These calculated values have been blurred a little, so none is exact.

Our approximate HSE06 estimate of the pairing energy for neutral pair from neutral constituents (energy released on pairing) for P(Si)-C(Si) in alpha-quartz silicon dioxide is about 1.23 eV.
Approximate HSE06 predicts the pairing energy for neutral pair from neutral constituents (energy released on pairing) for Hf(Si)-B(Si) in β-trisilicon tetranitride (P6₃/m, no. 176) to be about 0.6 eV.
The approximate HSE06 value of the pairing energy for neutral pair from neutral constituents (energy released on pairing) for N on Ge's site next to Sn on Ge's site in diamond-cubic Ge (Fd-3m) is 0.72 eV.
In this work, the pairing energy for neutral pair from neutral constituents (energy released on pairing) for Niᵢ-Se(Si) in elemental silicon at the approximate HSE06 level is 0.13 eV.
Q: What is the approximate HSE06 pairing energy for neutral pair from neutral constituents (energy released on pairing) for O(C)-Ge(Si) in 4H-carborundum? A: about 0.41 eV.
In the approximate HSE06 description of Oᵢ-S(O) in baddeleyite-type hafnium dioxide (remark: S_O–O_i(0) has rearranged away from the named sites), the pairing energy for neutral pair from neutral constituents (energy released on pairing) is 1.63 eV.
For N(O)-Ge(La) in hexagonal lanthanum(III) oxide, we find the approximate HSE06 pairing energy for neutral pair from neutral constituents (energy released on pairing) to be 2.8 eV.
The approximate HSE06 value of the pairing energy for neutral pair from neutral constituents (energy released on pairing) for Ge(Ga)-C(O) in monoclinic gallia is 1.46 eV.
For Liᵢ-Ca(Ga) in monoclinic gallia, the pairing energy for neutral pair from neutral constituents (energy released on pairing) at the approximate HSE06 level of theory is about 3.53 eV.
If approximate HSE06 is used for Va(Zn)-Ag(Zn) in zinc-blende ZnS (remark: the host may rearrange around Ag_Zn–v_Zn(0); Ag_Zn–v_Zn can rearrange into a lower defect), the resulting pairing energy for neutral pair from neutral constituents (energy released on pairing) is about 0.2 eV.
Estimated pairing energy for neutral pair from neutral constituents (energy released on pairing) for B on Ge's site next to interstitial H in zinc-blende SiGe (F-43m, an ordered alloy) (approximate HSE06): about 0.77 eV.
Note on Sc on Hf's site next to Ta on Hf's site in HfO2 (Pca21): pairing energy for neutral pair from neutral constituents (energy released on pairing) with approximate HSE06 is 3.89 eV.
For the pairing energy for neutral pair from neutral constituents (energy released on pairing) for Hᵢ-Va(Zn) in zinc(II) oxide, the approximate HSE06 value is 4.3 eV.
With exchange and correlation described by approximate HSE06, the pairing energy for neutral pair from neutral constituents (energy released on pairing) for Na on Cd's site next to interstitial H in zinc-blende CdTe (F-43m) is 2.4 eV.
